Neither calculated nor measured, every value below is a machine-learned model's estimate of what the named method would find. Some random noise has been added.

Based on ML-estimated r2SCAN+rVV10, the relaxed work of separation (cost per unit area of detaching the film, with the impurity on the more favourable face) for W(110) bonded to Ta-ended tungsten carbide-type TaN(10-12) with S at 4.7 atoms per nm² in between (remark: this method has passed no lab check, and failed one on pairs that react) is estimated at 3.56 J/m2.
ML-estimated HSE06 | Si containing one Ru atom in an interstitial position attached to a vacancy with one Ga on neighbouring lattice sites | incremental binding energy (separate cluster and interstitial minus the combined complex, all neutral) | 4.1 eV
For a substitutional In atom in the interfacial region of WGe2 (MoSi2 type)/Si(110) (remark: an idealized interface), ML-estimated r2SCAN gives the interface segregation energy (lowest-energy interface site minus semiconductor bulk site) as -1.2 eV.
ML-estimated HSE06 puts the binding energy for one Ag atom in an interstitial position and Y occupying one Si site side by side in Si3N4 (remark: all defects neutral) at about 4.7 eV.
In the case of AlAs (F-43m) with P on the Al sublattice sitting right next to Si on the As sublattice, the pair dissociation energy (energy needed to split the neutral pair into isolated neutral defects) from ML-estimated HSE06 is about 2.60 eV.
With the ML-estimated r2SCAN+rVV10 functional, the relaxed separation energy per unit area for the CoAl(110)/γ-LiAlO2-type LiAlO2(100) interface with 1.2e15 atoms/cm² of H (remark: this method failed a lab check: a work of adhesion's change between two substrates) works out to 0.5 J/m².
In the ML-estimated HSE06 description of Cu2O (Pn-3m) containing an extra Au atom between lattice sites and P on the O sublattice as nearest neighbours, the binding energy (separated minus paired, all defects neutral) is about 1.1 eV.
For the binding energy (neutral pair relative to its separate neutral parts, positive if bound) of rutile TiO2 with Cl occupying one O site sitting right next to Cl occupying one O site, ML-estimated HSE06 yields 0.3 eV.
If you need the interfacial segregation energy (energy at the preferred interface site, taking the semiconductor interior as zero) for Se occupying one Si site at the junction of Hf5Ge3 and Si(111) (remark: an idealized interface), ML-estimated r2SCAN gives -2.4 eV.
The predicted segregation energy (best interface site versus semiconductor bulk, negative values favour pile-up) for the Se-on-Ge substitution at the interface of Er3Si5 on Ge(001) (remark: an idealized interface), using ML-estimated r2SCAN, is -3.29 eV.
The neutral-state binding energy obtained with ML-estimated HSE06 for substitutional Te on the Se site in the first coordination shell of the C_i defect in zinc-blende ZnSe is about 0.5 eV.
With exchange and correlation described by ML-estimated r2SCAN, the dopant segregation energy (positive if the dopant prefers the semiconductor interior to every interface site) for one Al atom in place of a host Si atom where Zr5Ge3 meets Si(110) (remark: an idealized interface) is -1.1 eV.
The short answer is that the ML-estimated r2SCAN dopant segregation energy for the Ti interstitial located at the Ge(110)/VSi2 boundary (remark: an idealized interface) is -3.3 eV.
